Estimates for ideal, clean interfaces

{"compound": "Ir (111) in contact with W2B (101)", "method": "estimated r2SCAN+rVV10", "remark": "this method has passed no lab check, and failed one on pairs that react", "work of separation [J/m²]": 5.57}
{"compound": "WN (10-10)/ZnSe (100) interface", "method": "estimated r2SCAN+rVV10", "remark": "this method failed a lab check: work of separation", "work of separation [J/m²]": 0.61}